Estimates for ideal, clean interfaces

crystal, method, remark, result
Pm-3m TiRe(110) on R-3 In6WO12(12-3-1), ML-estimated r2SCAN+rVV10, this method failed a lab check: work of separation, interface separation energy 3.28 J m⁻²
P42/nmc ZrO2(101) on Pnma PbBr2(100), ML-estimated r2SCAN+rVV10, -, interface separation energy 0.35 J m⁻²
3C-Ag (111) on top of antifluorite Rh2P (100), ML-estimated r2SCAN+rVV10, -, interface separation energy 2.9 J m⁻²
cubic TiPtSn (110) on top of orthorhombic Rh2S3 (010), ML-estimated r2SCAN+rVV10, -, interface separation energy 2.85 J m⁻²
orthorhombic MoP2 (010) on top of cotunnite-type BaH2 (001), ML-estimated r2SCAN+rVV10, this method failed a lab check: work of separation, interface separation energy 0.65 J m⁻²
hexagonal La (0001) on top of CsCl-type HoMg (110), ML-estimated r2SCAN+rVV10, -, interface separation energy 1.78 J m⁻²
Pm-3m KMgF3(110) on Fm-3m Rb2S(110), ML-estimated r2SCAN+rVV10, -, interface separation energy 0.58 J m⁻²
monoclinic TaON (100) on top of rhombohedral BaSiF6 (10-10), ML-estimated r2SCAN+rVV10, -, interface separation energy 0.78 J m⁻²
W-terminated tungsten carbide-structured WC (0001) with an Ir (001) overlayer, ML-estimated r2SCAN+rVV10, "this method has passed no lab check, and failed one on pairs that react", work of interfacial separation per unit area 6.42 J m⁻²
hexagonal CrSb (10-10) on top of L12 PaIr3 (100), ML-estimated r2SCAN+rVV10, -, interface separation energy 3.44 J m⁻²
P63/mmc Ti2AlN(10-10) on R-3m RbLuS2(0001), ML-estimated r2SCAN+rVV10, this method failed a lab check: work of separation, interface separation energy 0.23 J m⁻²
I-42d CuAlSe2(103) on Fdd2 PtF4(110), ML-estimated r2SCAN+rVV10, -, interface separation energy 1.8 J m⁻²
trigonal BaMg2As2 (0001) on top of rhombohedral KHoS2 (0001), ML-estimated r2SCAN+rVV10, -, interface separation energy 0.26 J m⁻²
tetragonal Nb4N5 (001) on top of cubic RbCl (100), ML-estimated r2SCAN+rVV10, this method failed a lab check: work of separation, interface separation energy 0.56 J m⁻²
rutile-structured OsO2 (101) with a Ca (001) overlayer, ML-estimated r2SCAN+rVV10, "this method has passed no lab check, and failed one on pairs that react", work of interfacial separation per unit area 2.95 J m⁻²
Pnma TlF3(010) on P63mc ZnO(10-10), ML-estimated r2SCAN+rVV10, -, interface separation energy 0.98 J m⁻²
tetragonal Zr2Si (001) on top of W5Si3-type V5Si3 (100), ML-estimated r2SCAN+rVV10, -, interface separation energy 4.44 J m⁻²
Pnma InSbS3(001) on Pnma MoO3(100), ML-estimated r2SCAN+rVV10, -, interface separation energy 0.19 J m⁻²
cubic BaF2 (110) on top of rhombohedral double perovskite Ba2BiSbO6 (11-20), ML-estimated r2SCAN+rVV10, -, interface separation energy 0.62 J m⁻²
Cr(110) on MoO3(100) (molybdite structure), ML-estimated r2SCAN+rVV10, this method failed a lab check: a work of adhesion's change between two substrates, work of interfacial separation per unit area 2.35 J m⁻²
Pb-terminated tetragonal perovskite-structured PbTiO3 (100) with a K (110) overlayer, ML-estimated r2SCAN+rVV10, this method failed a lab check: a work of adhesion's change between two substrates, work of interfacial separation per unit area 0.53 J m⁻²
hexagonal WC (11-20) on top of rhombohedral SrZrN2 (10-14), ML-estimated r2SCAN+rVV10, this method failed a lab check: work of separation, interface separation energy 1.77 J m⁻²
Ta-terminated ε-Fe2N-structured Ta2N (10−11) with a CuZn (110) overlayer, ML-estimated r2SCAN+rVV10, "this method has passed no lab check, and failed one on pairs that react", work of interfacial separation per unit area 3.83 J m⁻²
K2NiF4-type Ba2ZrS4 (101) on top of orthorhombic CrSBr (001), ML-estimated r2SCAN+rVV10, -, interface separation energy 0.3 J m⁻²